compound  space group  case  theory  remark  result
Al2Ba2CsH13Zr  Cmce  -  ML-HSE  -  estimated band gap 1.43 eV
amorphous Ge6Se82Hf12  -  -  ML-r²SCAN  a learned potential made the glass  static dielectric constant 10.6
amorphous Si0.38Ge0.36K0.26O1.61  -  -  ML-r2SCAN+rVV10  a learned potential made the glass  Young's modulus 41.3 GPa
AlNi4Ta3  P-31m  -  ML-r2SCAN, quasi-harmonic to first order  -  mean linear thermal expansion at 300 K by r2SCAN 8.4 10⁻⁶/K
Zr6Pd2Au  I4/mmm  -  ML-r²SCAN  -  bulk modulus 129 GPa
AmN3SrTi  P4/nmm  -  ML-r²SCAN  -  estimated band gap 0.00 eV
Ba2ZrRe8Pd  P63/mcm  -  ML-r²SCAN  -  estimated band gap 0.00 eV
BaK2Np2Se6  C2/m  -  ML-r2SCAN+rVV10  -  formation energy -1.75 eV/atom
FeLiO8Se2  I-4  -  ML-r²SCAN  -  static dielectric constant 10.2
Na2PtSe2  Cmc21  -  ML-r²SCAN  -  hole mass 1.45 m_e
K2TlVO4  Pmmn  at 300 K  ML-r²SCAN  -  isotopically pure lattice thermal conductivity 0.77 W/(m K)
K3LaPo12Si3Y2  P1  -  ML-HSE  -  electronic permittivity 7.90